Values estimated by a neural network for materials that may not exist

GaAl2As3 (Cc) by ML-r2SCAN+rVV10 and r2SCAN => hole polaron mass 0.48 m_e
BaWO₄ (001) (scheelite structure) covered by Cu (001) by ML-r2SCAN+rVV10 => spacing 2.04 Å
ZrNi3 (Pm-3m) by ML-r2SCAN => Debye temperature 428 K
La₂Y₂ScSi (R-3m, rhombohedral) by ML-r2SCAN+rVV10 => width of hyperbolic range 0.000 eV